Estimates, from a fitted model

# ML-estimated band gap [electron-volts]; ML-estimated modulus of rigidity [GPa]; ML-estimated ion-clamped dielectric constant; ML-estimated melting temperature T_m [K]
cerium oxyfluoride (P4/nmm): 3.08 53 3.36 2326
Gd0.4Sc1.6Se3: 1.07 35 8.8 1717
Eu1.96Ce0.04CuO4: 1.84 61 6.4 1849
SnLi2K3As3: 0.90 17 7.1 1002
SbGa0.91In0.09: 0.63 31 14.7 907
SiNiAg2Se4: 1.13 14 9.7 976
TaErS4: 1.68 28 7.9 1647
HfLa2O5: 5.08 60 4.01 2653
Hf0.99Cu0.01S2: 2.00 27 7.1 1813
Nd3Se2NO11: 4.08 32 3.50 1335
BaTa2V2S11: 0.66 19 9.0 1403
Co0.05Ni0.95I2: 2.23 11 5.7 883
Mg0.9Cd0.1Hg3S4 (P63mc): 1.51 16 6.7 1181
Sr0.95Mn0.05Se: 3.47 29 4.83 2052
La2Tc2O5Se2: 1.06 48 7.3 1798
Rb0.9Cs0.1InTe3O8: 3.87 19 3.72 1098
Lu0.97Y0.03OI: 4.33 25 4.59 1726
KPb0.98Sn0.02BaO3F: 2.53 26 3.40 1305
Zn0.422Ga0.1033Rh0.3097S: 1.44 37 9.0 1502
SmCu0.15Zn0.85AsO: 1.46 46 9.1 1653
Mn0.22Zn0.78SiN2: 3.95 100 4.52 1825
Ti0.4Ir0.6O2: 0.94 90 10.0 1809
PtMgY2Se4S: 1.42 29 7.3 1565
Pd3Zr2Rb10Cl24: 1.94 7.6 2.82 775
TiO1.99S0.01: 3.13 100 6.2 2063
BaGa2Te4: 1.41 15 7.4 1198
VPSe: 0.35 74 16.1 1435
AlSe8O4: 2.58 13 5.3 681
AuIn4.75Sn0.25Te8: 0.64 15 9.8 997
PtLi2I6: 1.20 8 6.2 673
Ta2BaP2O11: 4.03 54 3.46 1763
Bi1.92In0.08Se3: 0.54 18 20.5 989